Surrogate-model predictions

Formula  Theory  Remark  Work per unit area to separate the interface into two free surfaces [J m⁻²]
tetragonal YSi2(001) on a monoclinic HfO2(111) substrate  ML-predicted r2SCAN+rVV10  this method failed a lab check: work of separation  0.94
Pm-3m RuAl(110) on Pm-3m VRh3(110)  ML-predicted r2SCAN+rVV10  -  4.48
orthorhombic CoB(210) on a monoclinic HfSe3(001) substrate  ML-predicted r2SCAN+rVV10  this method failed a lab check: work of separation  0.97
cubic LaSn3(110) on a hexagonal NbSi2(10-10) substrate  ML-predicted r2SCAN+rVV10  -  2.45